Estimates, from a fitted model

# ML-estimated band gap [electron volts]; ML-estimated polycrystalline bulk modulus [GPa]
Li2SnMnS4: 2.52 41.8
CeOSbSe$_{1.5}$S$_{0.5}$ (#129): 0.57 69
Cu$_{0.78}$In$_{0.55}$Al$_{0.45}$Se$_{2}$: 1.54 55
Pb0.24Ge0.76Se: 0.93 36.0
Fe$_{0.888}$TePb$_{0.222}$: 0.53 31.9
Ag$_{2}$EuGeSe$_{4}$ (#40): 1.82 39.8
K$_{3}$BP$_{1.7}$Te$_{0.3}$ (#15): 2.28 18.5
ClGd$_{2}$HoO$_{4}$ (#123): 4.92 97